Machine-learning estimates, not calculations

{"compound": "θ-Al2O3", "system": "nearest-neighbour pair of Li at a site normally held by Al and the V_O defect", "method": "ML-estimated HSE06", "association energy for Li_Al(-2) + v_O(0) → Li_Al–v_O(-2) [eV]": 0.45}
{"compound": "β-Si3N4", "system": "complex of a P atom occupying a N site and Zn on the Si site", "method": "ML-HSE06", "binding energy of the pair in charge state 0 [eV]": 2.82}
{"compound": "β-Ga2O3", "system": "1NN complex of one In atom in place of a host Ga atom with an extra C atom between lattice sites", "method": "ML-predicted HSE06", "binding energy (attraction positive) for In_Ga(0) + C_i(+1) → In_Ga–C_i(+1) [eV]": -0.07}
{"compound": "monoclinic HfO2", "space_group": "P21/c", "system": "Mo substituting for Hf next to a Sc_Hf substitution", "method": "ML-estimated HSE06", "binding energy (positive if they attract) (between neutral defects) [eV]": 2.97}
{"compound": "4H-SiC", "system": "Co on C's site next to Si on C's site", "method": "ML-estimated HSE06", "association energy for Co_C(+1) + Si_C(0) → Co_C–Si_C(+1) [eV]": 0.61}
{"compound": "wurtzite AlN", "space_group": "P63mc", "system": "P_Al-H_i pair", "method": "ML-estimated HSE06", "association energy for P_Al(0) + H_i(-1) → P_Al–H_i(-1) [eV]": 0.98}
{"compound": "α-quartz SiO2", "system": "single Zr atom replacing Si in the first coordination shell of substitutional Sb on the Si site", "method": "ML-estimated HSE06", "binding energy (positive if they attract) (Sb_Si(+1) + Zr_Si(0) → Sb_Si–Zr_Si(+1)) [eV]": 0.08}
{"compound": "cubic In2O3", "system": "missing indium atom paired with vanadium at an interstitial site", "method": "ML-predicted HSE06", "binding energy (positive if they attract) (between neutral defects) [eV]": 5.83}
{"compound": "diamond cubic Si", "space_group": "Fd-3m", "system": "extra K atom between lattice sites and the Cl-on-Si substitution on neighbouring sites", "method": "ML-HSE06", "fixed-charge binding energy (q = +1) [eV]": 0.79}